* MgSe2 (space group No. 58), (110) facet, from the bulk band edges: ML-DFT (r2SCAN) ionization potential 5.74 eV
* Ni2O(SO4) (space group No. 141), (110) facet, from the bulk band edges: ML-r2SCAN+U ionization potential 7.51 eV
* BaSrRu2S6 (space group No. 2), (1-10) facet, from the bulk band edges: ML-r2SCAN+rVV10 ionization potential 4.64 eV
* Na2OsO5 (space group Cc), (010) surface, from the bulk band edges: ML-hybrid DFT (HSE06) ionization potential 6.94 eV
* RbFeIrO6 (space group C2), (011) surface, from the bulk band edges: ML-hybrid DFT (HSE06) ionization potential 6.68 eV
* ZnGeN2 (space group No. 33), (100) facet, from the bulk band edges: ML-DFT (r2SCAN) ionization potential 6.28 eV
* BaMnAsF (space group P-1), (001) surface, from the bulk band edges: ML-DFT (r2SCAN) ionization potential 3.13 eV
* BaCaSbF (space group No. 129), (101) facet, from the bulk band edges: ML-hybrid DFT (HSE06) ionization potential 3.45 eV
* SrAg5AsS6 (space group P-1), (120) surface, from the bulk band edges: ML-DFT (r2SCAN) ionization potential 5.40 eV
* La3AuGeS7 (space group No. 173), (10-10) facet, from the bulk band edges: ML-DFT (r2SCAN) ionization potential 5.59 eV
* CaHfN2 (space group No. 129), (101) facet, from the bulk band edges: ML-DFT (r2SCAN) ionization potential 3.37 eV
* KNa5AlAs3 (space group No. 2), (110) facet, from the bulk band edges: ML-hybrid DFT (HSE06) ionization potential 2.78 eV
* CrH28C34 (space group P-31m), (0001) surface, from the bulk band edges: ML-DFT (r2SCAN) ionization potential 3.92 eV
* BaNi(CO3)2 (space group No. 148), (01-12) facet, from the bulk band edges: ML-hybrid DFT (HSE06) ionization potential 7.44 eV
* ScAsO3 (space group No. 62), (001) facet, from the bulk band edges: ML-DFT (r2SCAN) ionization potential 5.81 eV